Approximate values from a learned model for known or invented materials (not first-principles results):

At the ML-r²SCAN+U level, TlSbSiO5 (R-3) (remark: without LO-TO splitting) shows a highest phonon wavenumber at q = 0 (without LO–TO splitting) of 957 1/cm.

At the ML-r²SCAN0 level, Se4SrW (I41/a, #88) shows a low-frequency dielectric constant of 11.

At the ML-r²SCAN+rVV10 level, K2Ti4O9 (potassium tetratitanate) (C2/m, #12) shows a G-modulus of 41 GPa.

At the ML-r2SCAN level, FeIr36Sn23 (R3, #146) shows a G-modulus of 63 GPa.

According to ML-HSE06, a (311)-oriented surface of Li3Se4 (C2/m, #12) (from the bulk band edges) has an ionization potential (IP) of 5.5 eV.

At the ML-r2SCAN level, MnSe5Zn4 (Cm, #8) shows a G-modulus of 26 GPa.

According to ML-r2SCAN, amorphous Ga-B-P alloy (29 at.% B and 5 at.% P, balance Ga) (remark: a learned potential made the glass) has a mass density (ρ) of 5.5 g/cm3.

At the ML-r²SCAN+U level, KO6PbTaTi (R3m, #160) shows a bulk modulus B0 of 136 GPa.

According to ML-r²SCAN+rVV10, a neutral Te vacancy in Y3SiTe2 (C2/m) (Te-rich) has a ΔEf of 4.2 eV.

At the ML-DD-RSH-CAM level, antisite Bi on the Te sublattice in Bi2Se5Te (P-1, #2) (remark: further charges may be stable) shows a (+1/0) defect level above the top of the valence band of 0.2 eV.

According to ML-RPBE, the (001) surface of LiPd3 (I4/mmm) has an adsorption energy of atomic hydrogen at the GGA-RPBE level of -0.5 eV.

According to ML-r2SCAN, MnSnGeO6 (P42nm) has a valence-band hole effective mass of 1.6 m_e.